Compound  Space group  Method  Electronic density of states at the Fermi level N(E_F) [per eV per atom]
CaAl₇Ga₃As₂Rh₃  Pmm2, #25  ML-r2SCAN meta-GGA  0.194
LaGdFeCu2Ru2  P4/nmm  ML-r2SCAN meta-GGA  0.502